Predictions of a model fitted to DFT:

When ordered Al₀.₆Ga₀.₄CuGeS₄ in I4̄ (at T = 300 K) is calculated with ML-r2SCAN+rVV10, the phonon thermal conductivity of the isotopically pure crystal is 5.8 W/(m K).